Output of a DFT surrogate for known or invented materials (not first-principles results)

Ca3Li2Pt2 (C2/m) by ML-DFT-r2SCAN => stiffness matrix element C12 31 GPa
Sr4Mg4TlSbW2O18 (I4/m) by ML-DFT-r2SCAN => stiffness matrix element C12 85 GPa